This document contains no calculations or measurements, only machine-learned estimates of what each named method would give. Some random noise has been added.

For Mg(0001) on W-ended tungsten carbide-type WC(0001) with F at an areal density of 3.0 nm^-2 between them (remark: this method has passed no lab check, and failed one on pairs that react), ML-predicted r2SCAN+rVV10 gives the work of separation as about 2.4 J/m2.
The short answer is that the ML-predicted r2SCAN+rVV10 relaxed work of separation (cost per unit area of detaching the film, with the impurity on the more favourable face) for an overlayer of Pb(111) on MgO(110) (rock salt structure) with F at 4.0 atoms per nm² at the buried interface (remark: this method failed a lab check: a work of adhesion's change between two substrates) is 1.96 J/m2.
This section concerns ZrO2(001) (tetragonal zirconia structure) coated with Y(0001), with Cl at a dose of 1.2e15 cm^-2 at the boundary (remark: this method failed a lab check: a work of adhesion's change between two substrates), whose work of separation after relaxation in ML-predicted r2SCAN+rVV10 is about 1.1 J/m2.
For an overlayer of NiAl(110) on molybdenum disilicide-type MoSi2(001) with 0.90 ML of Si at the buried interface (remark: this method has passed no lab check, and failed one on pairs that react), ML-predicted r2SCAN+rVV10 gives the work of adhesion (energy per area to part the interface into relaxed surfaces, leaving the impurity where the energy is lower) as 2.41 J/m2.
Modelling a layer of Os(0001) on a substrate of CaF2(111) (fluorite structure) with 5.6e14 N atoms per square centimetre sandwiched between them (remark: this method failed a lab check: a work of adhesion's change between two substrates) with ML-predicted r2SCAN+rVV10, one finds that the work of adhesion (energy per area to part the interface into relaxed surfaces, leaving the impurity where the energy is lower) is about 0.59 J/m².
If you need the work of separation after relaxation for the Bi(0001)/CoSi2(110) (fluorite structure) junction incorporating 13.4 atoms of F per square nanometre (remark: not checked against measurements), ML-predicted r2SCAN gives 0.2 J/m².
For the relaxed work of separation (impurity left on the energetically preferred surface) for W(110)/monazite-type LaPO4(010) with F at an areal density of 4.6 nm^-2 between film and substrate (remark: this method failed a lab check: a work of adhesion's change between two substrates), the ML-predicted r2SCAN+rVV10 value is 1.65 J/m2.
